## Sr$_3$Zn$_3$Te$_2$O$_{12}$ (I$\bar{4}$m2, no. 119)
ML-r2SCAN shifted to the HSE06 gap results
maximum theoretical PV efficiency for a 0.5-micrometer-thick absorber (direct absorption only): 0 %